Approximate values from a learned model for real and hypothetical materials

Q: What does ML-r2SCAN+rVV10 give for the (001) surface of SrBiCuSe3 (P21/m)?
A: The ionization energy is 4.76 eV.

Task: estimate the ML-r2SCAN+rVV10 result for a (11-1)-oriented Mg6Al3Cu3Ag2Se13 surface (P2/c).
Answer: ionization energy 5.06 eV

Q: What does ML-r2SCAN meta-GGA give for the (12-1) surface of Al2ZnCd3Co6O16 (P1)?
A: The ionization energy is 5.24 eV.

Task: estimate the ML-r2SCAN+rVV10 result for a (10-1)-oriented SrAg2GeSe4 surface (P-1).
Answer: ionization energy 4.92 eV

Q: What does ML-r2SCAN+rVV10 give for a (11-20)-oriented KNa2BAs2 surface (P6_3mc)?
A: The ionization energy is 3.02 eV.

Q: What does ML-r2SCAN meta-GGA give for a (001)-oriented Cs3Co3Te4S2O24 surface (P-1)?
A: The ionization energy is 5.08 eV.

Task: estimate the ML-r2SCAN meta-GGA result for the (010) surface of Zn2Ge3O8 (Cmc21).
Answer: ionization energy 7.22 eV

Task: estimate the ML-r2SCAN meta-GGA result for a (02-1)-oriented K2Mg(SO4)2·2H2O surface (P-1).
Answer: ionization energy 6.66 eV

Q: What does ML-r2SCAN meta-GGA give for the (100) surface of BeMoN2 (Pnnm)?
A: The ionization energy is 3.23 eV.

Task: estimate the ML-r2SCAN meta-GGA result for a (110)-oriented BiVO4 surface (P2_1/c).
Answer: ionization energy 7.52 eV

Q: What does ML-r2SCAN meta-GGA give for a (001)-oriented Cs2CdSnO4 surface (I-4)?
A: The ionization energy is 3.88 eV.

Task: estimate the ML-r2SCAN+D4 result for a (001)-oriented TeS2 surface (P2/c).
Answer: ionization energy 5.62 eV

Q: What does ML-r2SCAN meta-GGA give for a (130)-oriented La4YN5 surface (I4)?
A: The ionization energy is 2.76 eV.

Q: What does ML-r2SCAN meta-GGA give for the (01-11) surface of ErRh6S4F13 (P-3m1) (remark: 4f levels left out)?
A: The ionization energy is 5.84 eV.

Q: What does ML-r2SCAN+rVV10 give for a (001)-oriented C20H24N2 surface (P-1)?
A: The ionization energy is 4.54 eV.

Task: estimate the ML-r2SCAN meta-GGA result for a (11-1)-oriented NaLiCO3 surface (P1).
Answer: ionization energy 5.24 eV

Task: estimate the ML-r2SCAN+rVV10 result for a (110)-oriented Cu3Bi3P4S16 surface (Ama2).
Answer: ionization energy 5.73 eV

Task: estimate the ML-r2SCAN meta-GGA result for a (01-12)-oriented Pb2ThO4 surface (R-3m).
Answer: ionization energy 4.97 eV

Q: What does ML-r2SCAN meta-GGA give for a (010)-oriented SrCaSiO4 surface (P2_12_12_1)?
A: The ionization energy is 5.67 eV.

Task: estimate the ML-r2SCAN meta-GGA result for a (001)-oriented InAl2As3 surface (P-4m2).
Answer: ionization energy 5.02 eV

Task: estimate the ML-r2SCAN meta-GGA result for a (100)-oriented ordered Sc0.2In0.8N surface (Cmc2_1).
Answer: ionization energy 5.16 eV

Q: What does ML-r2SCAN meta-GGA give for the (111) surface of Ca2Ge (Fm-3m)?
A: The ionization energy is 2.79 eV.

Task: estimate the ML-r2SCAN+rVV10 result for the (001) surface of GaS (Pnma).
Answer: ionization energy 6.10 eV

Q: What does ML-r2SCAN meta-GGA give for a (10-10)-oriented Ba3HgTe2S3 surface (P6_3/m)?
A: The ionization energy is 3.97 eV.